# Estimates from a network trained on simulations for possibly hypothetical materials

Ga₄SiPS₂ (space group #10); ML-r²SCAN+rVV10; optical reflectivity R at 650 nm 32 %
Ba₂Fe₆InBi (space group #15); ML-r2SCAN; optical reflectivity R at 650 nm 50 %
Ag6Sn2Si (space group P-62m); ML-r2SCAN; optical reflectivity R at 650 nm 68 %
Zr₂LaAs₂ (space group #127); ML-r2SCAN; optical reflectivity R at 650 nm 47 %
BaAg₆Ga₂ (space group #123); ML-r2SCAN; optical reflectivity R at 650 nm 72 %
Hf₈IrPt₃Se₂₄ (space group #12); ML-r²SCAN+rVV10; optical reflectivity R at 650 nm 34 %
La₁₂Mn₃Bi₃Se₄S₂ (space group #5); ML-r²SCAN+rVV10; optical reflectivity R at 650 nm 36 %
ScZrAsP (space group P4/nmm); ML-r²SCAN+rVV10; optical reflectivity R at 650 nm 36 %
TmOs₄Ga₁₂ (space group #204); ML-r2SCAN; optical reflectivity R at 650 nm 40 %
Ni₄Co₃Al (space group #47); ML-r2SCAN; optical reflectivity R at 650 nm 65 %
Nb₂MoOs (space group #216); ML-r2SCAN; optical reflectivity R at 650 nm 65 %
BaScP (space group #198); ML-r2SCAN; optical reflectivity R at 650 nm 27 %
LaGe8Ir2W (space group I4/mmm); ML-r2SCAN; optical reflectivity R at 650 nm 52 %
SrCa2Ga2 (space group P4/mbm); ML-r2SCAN; optical reflectivity R at 650 nm 65 %
Pd₂NiB (space group #44); ML-r2SCAN; optical reflectivity R at 650 nm 62 %
ScRh3Pd4 (space group P63/m); ML-r2SCAN; optical reflectivity R at 650 nm 67 %